Surrogate-model predictions

1. P-31c Ti6O(10-10) on I4/mmm VNi3(001): ML-estimated r2SCAN+rVV10 work per unit area to separate the interface into two free surfaces 4.9 J/m2
2. P4/mmm CuAu(001) on Pm-3m VRh3(111): ML-estimated r2SCAN+rVV10 work per unit area to separate the interface into two free surfaces 3.87 J/m2